| Formula | Method | Remark | Hole barrier from the first layer into the second [eV] |
|---|---|---|---|
| BiScO<sub>3</sub>/K<sub>0.5</sub>Ag<sub>0.5</sub>Nb<sub>0.5</sub>Sb<sub>0.5</sub>O<sub>3</sub> heterostructure, pseudomorphic on LSAT(001) | an ML model of a dielectric-dependent hybrid with spin–orbit coupling | this method failed a lab check | 0.86 |
| BaTiO<sub>3</sub>/SrZr<sub>0.75</sub>Ti<sub>0.25</sub>O<sub>3</sub> heterostructure, pseudomorphic on La<sub>0.5</sub>Bi<sub>0.5</sub>ScO<sub>3</sub>(001) | an ML model of a dielectric-dependent hybrid with spin–orbit coupling | this method failed a lab check | 0.66 |
| NaTa<sub>0.25</sub>Sb<sub>0.75</sub>O<sub>3</sub>/AgNbO<sub>3</sub> heterostructure, pseudomorphic on LaScO<sub>3</sub>(001) | an ML model of a dielectric-dependent hybrid with spin–orbit coupling | this method failed a lab check | -1.12 |
| β-Al1.25In0.25Ga0.5O3/β-AlIn0.25Ga0.75O3 on β-Ga2O3(001) | an ML model of a dielectric-dependent hybrid with spin–orbit coupling | this method failed a lab check | -0.08 |
| PbZr0.75Sn0.25O3/SrSn0.5Ti0.5O3 on KTaO3(001) | an ML model of a dielectric-dependent hybrid with spin–orbit coupling | this method failed a lab check | 1.03 |
| LaScO3/PbZrO3 on LaYO3(001) | an ML model of a dielectric-dependent hybrid with spin–orbit coupling | this method failed a lab check | -0.69 |
| KNbO<sub>3</sub>/Ba<sub>0.5</sub>Pb<sub>0.5</sub>SnO<sub>3</sub> heterostructure, pseudomorphic on PbHf<sub>0.75</sub>Sn<sub>0.25</sub>O<sub>3</sub>(001) | an ML model of a dielectric-dependent hybrid with spin–orbit coupling | this method failed a lab check | 0.32 |
| KTaO3/LaAl0.25Sc0.75O3 on LaGa0.5Y0.5O3(001) | an ML model of a dielectric-dependent hybrid with spin–orbit coupling | this method failed a lab check | -0.02 |
| AgNbO<sub>3</sub>/NaTa<sub>0.25</sub>Nb<sub>0.75</sub>O<sub>3</sub> heterostructure, pseudomorphic on SrTiO<sub>3</sub>(001) | an ML model of a dielectric-dependent hybrid with spin–orbit coupling | this method failed a lab check | 1.01 |
| LaAlO<sub>3</sub>/NaSbO<sub>3</sub> heterostructure, pseudomorphic on LaAl<sub>0.75</sub>Sc<sub>0.25</sub>O<sub>3</sub>(001) | an ML model of a dielectric-dependent hybrid with spin–orbit coupling | this method failed a lab check | 0.81 |
| PbTiO<sub>3</sub>/LaScO<sub>3</sub> heterostructure, pseudomorphic on SrHfO<sub>3</sub>(001) | an ML model of a dielectric-dependent hybrid with spin–orbit coupling | this method failed a lab check | 1.11 |
| KTaO3/BiAlxLu1−xO3 (x = 0.5) heterostructure, pseudomorphic on K0.5Na0.5Ta0.5Nb0.5O3(001) | an ML model of a dielectric-dependent hybrid with spin–orbit coupling | this method failed a lab check | -0.71 |
| AgTaO<sub>3</sub>/BiGaO<sub>3</sub> heterostructure, pseudomorphic on KTa<sub>0.25</sub>Nb<sub>0.75</sub>O<sub>3</sub>(001) | an ML model of a dielectric-dependent hybrid with spin–orbit coupling | this method failed a lab check | -0.31 |
| CaZr0.25Hf0.75O3/YScO3 on BaTiO3(001) | an ML model of a dielectric-dependent hybrid with spin–orbit coupling | this method failed a lab check | -0.59 |
| AgTaO<sub>3</sub>/PbSnO<sub>3</sub> heterostructure, pseudomorphic on Ba<sub>0.5</sub>Sr<sub>0.5</sub>Zr<sub>0.75</sub>Ti<sub>0.25</sub>O<sub>3</sub>(001) | an ML model of a dielectric-dependent hybrid with spin–orbit coupling | this method failed a lab check | 0.05 |
| β-In<sub>0.25</sub>Ga<sub>1.75</sub>O<sub>3</sub>/β-Al<sub>1.5</sub>In<sub>0.5</sub>O<sub>3</sub> heterostructure, pseudomorphic on β-Al<sub>0.75</sub>Ga<sub>1.25</sub>O<sub>3</sub>(010) | an ML model of a dielectric-dependent hybrid with spin–orbit coupling | this method failed a lab check | 0.21 |
| KNb<sub>0.5</sub>Sb<sub>0.5</sub>O<sub>3</sub>/BaZr<sub>0.5</sub>Ti<sub>0.5</sub>O<sub>3</sub> heterostructure, pseudomorphic on GdScO<sub>3</sub>(001) | an ML model of a dielectric-dependent hybrid with spin–orbit coupling | this method failed a lab check | -0.32 |
| Sr0.5Pb0.5Hf0.75Sn0.25O3/Ba0.5Pb0.5Hf0.5Ti0.5O3 on BaSnO3(001) | an ML model of a dielectric-dependent hybrid with spin–orbit coupling | this method failed a lab check | 0.18 |
| SrZr<sub>0.25</sub>Ti<sub>0.75</sub>O<sub>3</sub>/Ba<sub>0.5</sub>Pb<sub>0.5</sub>HfO<sub>3</sub> heterostructure, pseudomorphic on Sr<sub>0.5</sub>Pb<sub>0.5</sub>Hf<sub>0.75</sub>Sn<sub>0.25</sub>O<sub>3</sub>(001) | an ML model of a dielectric-dependent hybrid with spin–orbit coupling | this method failed a lab check | -0.29 |
| β-Al<sub>0.75</sub>In<sub>0.25</sub>GaO<sub>3</sub>/β-Al<sub>1.5</sub>In<sub>0.5</sub>O<sub>3</sub> heterostructure, pseudomorphic on β-Al<sub>0.5</sub>Ga<sub>1.5</sub>O<sub>3</sub>(010) | an ML model of a dielectric-dependent hybrid with spin–orbit coupling | this method failed a lab check | 0.26 |
| BaTi<sub>0.75</sub>Ge<sub>0.25</sub>O<sub>3</sub>/PbTiO<sub>3</sub> heterostructure, pseudomorphic on SrTiO<sub>3</sub>(001) | an ML model of a dielectric-dependent hybrid with spin–orbit coupling | this method failed a lab check | -1.05 |
| KNbO<sub>3</sub>/LaAl<sub>0.25</sub>Sc<sub>0.75</sub>O<sub>3</sub> heterostructure, pseudomorphic on LaScO<sub>3</sub>(001) | an ML model of a dielectric-dependent hybrid with spin–orbit coupling | this method failed a lab check | 0.25 |
| BaTi<sub>0.5</sub>Ge<sub>0.5</sub>O<sub>3</sub>/La<sub>0.5</sub>Bi<sub>0.5</sub>Ga<sub>0.25</sub>Sc<sub>0.75</sub>O<sub>3</sub> heterostructure, pseudomorphic on K<sub>0.5</sub>Na<sub>0.5</sub>TaO<sub>3</sub>(001) | an ML model of a dielectric-dependent hybrid with spin–orbit coupling | this method failed a lab check | -0.92 |
| β-AlGaO<sub>3</sub>/β-Ga<sub>2</sub>O<sub>3</sub> heterostructure, pseudomorphic on β-In<sub>0.25</sub>Ga<sub>1.75</sub>O<sub>3</sub>(001) | an ML model of a dielectric-dependent hybrid with spin–orbit coupling | this method failed a lab check | -0.09 |